Rough figures, taken from calculations and perturbed at random.

Within the approximate r²SCAN approximation, the ΔE$_m$ for 3D migration for Si migration by the interstitial mechanism in AlAs (F-43m, zinc-blende, charge 0) (remark: At the highest saddle the closed shell isn't the lowest electronic state; If the spin changes on the way, to 2 unpaired electrons, the barrier in r2SCAN could be as low as 0.52 eV) takes the value 0.58 eV.
For P$_{i}$ migration in α-quartz germanium(IV) oxide (q=+5), the [0 0 1] migration barrier expected from approximate HSE is 2.3 eV.
In the approximate r²SCAN description of interstitial Cl at the AlN/GaN(0001) interface (at a coverage of 2.85 × 10¹⁴ atoms cm⁻²), the interfacial interstitial energy relative to the main interface site is 0.00 eV.
When the Sn–N complex (Sn$_{Hf}$–N$_{O}$) in monoclinic hafnium(IV) oxide (P2$_1$/c, No. 14) (remark: the host may rearrange around N_O–Sn_Hf(+5); the host may rearrange around N_O(+6); N_O(+6) may not be converged) is treated with approximate HSE, the binding energy (Fermi level at the host's own trapped hole's level, energy released on pairing) is about -0.31 eV.
As for the vacancy–F complex (V$_{Zr}$–F$_{O}$) in ordered Hf$_{0.5}$Zr$_{0.5}$O$_2$ (Pc, No. 7, chemically ordered alloy) (remark: F_O–v_Zr can rearrange into a lower defect), the minimum computed energy of the pair at 4.79 Å relative to the pair at its shortest separation (total charge -3) with approximate r²SCAN comes out at about 0.99 eV.
Density functional theory with approximate HSE06 with spin–orbit coupling puts the valence band step from GaP$_{0.6875}$Sb$_{0.3125}$ to Al$_{0.8125}$Ga$_{0.1875}$As for Al0.8125Ga0.1875As/GaP0.6875Sb0.3125 on GaAs(001) at -0.75 eV.
For the ΔE$_m$ for 3D migration of O migration by the vacancy mechanism in Ge (Fd-3m, diamond-cubic, on Ge's site, paired with a vacancy of Ge, charge 0) (remark: At the lowest form or the saddle a carrier is only weakly bound, and spreads over much of the supercell), approximate HSE yields 1.48 eV.
Based on approximate HSE, the ΔE$_m$ for 3D migration for Pt$_{i}$ migration in gallium monophosphide (GaP) (q=0) is estimated at 0.59 eV.
Q: What is the approximate r²SCAN ΔE$_m$ for 3D migration for Sn migration by the vacancy mechanism in CoSi2 (Fm-3m, fluorite-type, on Co's site, paired with a vacancy of Co) (remark: In r2SCAN the search met a form with two or more host atoms on other elements' sites, 1.5 eV under the path's top)? A: about 3.36 eV.
With approximate r²SCAN, the migration barrier ΔE$_m$ in all three dimensions (upper limit) for Zr migration by the interstitial mechanism in GaN (P63mc, wurtzite, charge +4) (remark: In r2SCAN a form with the displaced host atom further from the guest, or the host further rearranged, lies up to 0.2 eV below the lowest compact form) is 2.3 eV.
The approximate HSE value of the binding energy (neutral pair from neutral constituents, energy released on pairing) for the F–F complex (F$_{O}$–F$_{O}$) in cubic scandium sesquioxide is about -0.02 eV.
